Crystal; Space group; Functional; Universal anisotropy index A^U
Al2Ba3Si3; No. 189; ML-r²SCAN; 0.24
Mg3N2; No. 206; ML-r²SCAN; 0.09
LiYCaTe3; No. 11; ML-r2SCAN+rVV10; 0.8
InPtLa; No. 62; ML-r²SCAN; 0.8
Au4Ca2Ba; No. 71; ML-r²SCAN; 0.4
Al4Mn4La3Sr3Si8; No. 187; ML-r²SCAN; 0.09
Rh4Ir8La15Ca3; No. 12; ML-r²SCAN; 0.5
Zn6AuHf2; No. 191; ML-r²SCAN; 0.3
NiTaIr2; No. 139; ML-r²SCAN; 0.7
GaGe4; Ccce; ML-r²SCAN; 0.9
Ga2CuSc2; No. 12; ML-r²SCAN; 0.24
Pd6VTe; No. 123; ML-r²SCAN; 0.6
SnCu2RuY4; No. 166; ML-r²SCAN; 0.24
Al4BaO6F2; No. 9; ML-r²SCAN; 0.4
GaPd4Sr2Te3; No. 115; ML-r²SCAN; 0.7
InTa3S6; P-31c; ML-r²SCAN; 4
ScFe7AsRhW6; F-43m; ML-r²SCAN; 0.20
Sr3PtIr4La2; No. 115; ML-r²SCAN; 1.4
InMn2TlTe4; No. 46; ML-r²SCAN; 0.7
InPdAg2B; No. 123; ML-r²SCAN; 2.0
Ga2CaAs2; No. 166; ML-r²SCAN; 0.4
PdSb; No. 198; ML-r²SCAN; 0.16
CoMn4V5; No. 123; ML-r²SCAN; 0.11
Bi2Sn4In5; No. 12; ML-r²SCAN; 3
Ga7Tb2Ge2C; No. 4; ML-r²SCAN; 0.3
VSb3S2O12; No. 2; ML-r²SCAN; 1.9
Hf18Sb9C10; No. 11; ML-r²SCAN; 0.9
Sc2AgIr4Ga; P4/mmm; ML-r²SCAN; 0.4
Rh6TaY4Sr; No. 19; ML-r²SCAN; 0.22
CuPtS2; P42/mmc; ML-r2SCAN+rVV10; 3
GaAl2Sr3; No. 123; ML-r²SCAN; 1.8
BaB2Se4; No. 125; ML-r2SCAN+rVV10; 1.5